Machine-learning estimates, not calculations

Formula & Method & Remark & Result \\
\hline
I41md NbP(101) on P-3m1 SrMg2As2(0001) & ML-estimated r2SCAN+rVV10 & this method failed a lab check: work of separation & work of interfacial separation 1.2 J m-2 \\
LiAlO2(100)–CuZn(110) interface & ML-estimated r2SCAN+rVV10 & this method failed a lab check: a work of adhesion's change between two substrates & work of separation (WoS) 0.5 J m-2 \\
P63/mmc Mg(0001) on R-3m RbNdS2(10-14) & ML-estimated r2SCAN+rVV10 & this method failed a lab check: work of separation & work of interfacial separation 0.4 J m-2 \\
CuInO2(11-20) on a SrIn2O4(001) substrate & ML-estimated r2SCAN+rVV10 & - & work of interfacial separation 1.2 J m-2 \\
ScAs(100) on a Ti5Si3(10-10) substrate & ML-estimated r2SCAN+rVV10 & - & work of interfacial separation 2.6 J m-2 \\
TiSi2(010) (Cmcm) on a Lu2O3(100) substrate & ML-estimated r2SCAN+rVV10 & this method failed a lab check: work of separation & work of interfacial separation 1.4 J m-2 \\
ZrSi2(021) on a RbTbSe2(0001) substrate & ML-estimated r2SCAN+rVV10 & this method failed a lab check: work of separation & work of interfacial separation 0.4 J m-2 \\
Ac(110) on a Re(10-11) substrate & ML-estimated r2SCAN+rVV10 & - & work of interfacial separation 2.8 J m-2 \\
MoC(10-11) on a WC(10-10) substrate & ML-estimated r2SCAN+rVV10 & - & work of interfacial separation 5 J m-2 \\
Pm-3m PrHg(100) on I4/mmm MoSi2(110) & ML-estimated r2SCAN+rVV10 & - & work of interfacial separation 2.9 J m-2 \\
CoAl(100) on an YZn(100) substrate & ML-estimated r2SCAN+rVV10 & - & work of interfacial separation 4.3 J m-2 \\
Ni3N(10-11) on a Mg(10-11) substrate & ML-estimated r2SCAN+rVV10 & - & work of interfacial separation 3.2 J m-2 \\
Ir2P(111) on an Ir2Si(001) substrate & ML-estimated r2SCAN+rVV10 & - & work of interfacial separation 3.5 J m-2 \\
ZnCN2(110) on a Sr2B2O5(100) substrate & ML-estimated r2SCAN+rVV10 & - & work of interfacial separation 1 J m-2 \\
Sr3SnO(100) on a TaN(10-11) (P-62m) substrate & ML-estimated r2SCAN+rVV10 & - & work of interfacial separation 2 J m-2 \\
Co2AlSi2(01-11) on a TaIr3(100) substrate & ML-estimated r2SCAN+rVV10 & - & work of interfacial separation 5.3 J m-2 \\